# Predictions of a model fitted to DFT for materials that may not exist (not simulated directly)

- amorphous SiO2/HfO2 with an oxide layer of 75% Po and 25% Th: ML-r2SCAN (remark: a learned potential made the glass; this method failed a lab check; the HfO2 is largely crystalline) ΔV_T -0.820 V
- La16Te14SeS9 (space group P1), (210) surface, from the bulk band edges: ML-HSE06 E_vac − E_VBM 5.27 eV
- HfS₃Ru₂ (space group Fmm2): ML-r2SCAN Drude plasma energy ħΩ_p 1.92 eV
- Ca₂Tm₄NbSbC₂ (space group P4/mmm): ML-r2SCAN Drude plasma energy ħΩ_p 2.52 eV
- CuGaO2 (space group R-3m), Mg on Cu's site, in the growth that favours it most: ML-r2SCAN with HSE06 band edges (remark: further charges may be stable) midgap formation energy 2.52 eV
- HoMgCd (space group P63/mmc): ML-r2SCAN electrical resistivity at 300 K 25.7 uOhm cm
- a-SiO₂/a-HfO₂ (oxide layer: 75% B + 25% Ga): ML-r2SCAN (remark: a learned potential made the glass; this method failed a lab check; the HfO2 is largely crystalline) ΔV_T -0.067 V
- junction between LaAl₀.₇₅Sc₀.₂₅O₃ and NaTa₀.₅Sb₀.₅O₃, pseudomorphic on SrSn₀.₅Ti₀.₅O₃(001): an ML model of a dielectric-dependent hybrid+SOC (remark: this method failed a lab check) CBM of NaTa₀.₅Sb₀.₅O₃ relative to LaAl₀.₇₅Sc₀.₂₅O₃ -1.37 eV